ML estimates for known or invented materials.

Calculations on amorphous Zr₀.₅₄Ta₀.₂₁Al₀.₁₉Lu₀.₀₆O₁.₉₈ with ML-r²SCAN+rVV10 (remark: a learned potential made the glass) yield a Young's modulus of 129 GPa. Calculations on amorphous zinc zirconium oxynitride (Zr/(Zn+Zr) = 0.36, N/(N+O) = 0.2) with ML-r²SCAN+rVV10 (remark: a learned potential made the glass) yield a Young's modulus of 110 GPa. Calculations on amorphous Hf₀.₈B₀.₁Sc₀.₁O₁.₉ with ML-r²SCAN+rVV10 (remark: a learned potential made the glass) yield a Young's modulus of 143 GPa. Calculations on amorphous Ge₀.₂₁As₀.₅₆Se₀.₂₃ with ML-r²SCAN+rVV10 (remark: a learned potential made the glass) yield a Young's modulus of 29.6 GPa. Calculations on amorphous Al31Mo26Ti26La17 oxynitride with 33% N with ML-r²SCAN+rVV10 (remark: a learned potential made the glass) yield a Young's modulus of 121 GPa. Calculations on amorphous Hf₀.₆₃Si₀.₃Sr₀.₀₇O₁.₉₃ with ML-r²SCAN+rVV10 (remark: a learned potential made the glass) yield a Young's modulus of 109 GPa. With ML-r²SCAN+rVV10, we obtain for amorphous H33Si23N17C27 at 2.007 g/cm³ (remark: a learned potential made the glass) a Young's modulus of 104 GPa. Calculations on amorphous hafnium aluminum barium oxynitride (Al/(Hf+Al+Ba) = 0.25, Ba/(Hf+Al+Ba) = 0.14, N/(N+O) = 0.49) with ML-r²SCAN+rVV10 (remark: a learned potential made the glass) yield a Young's modulus of 125 GPa.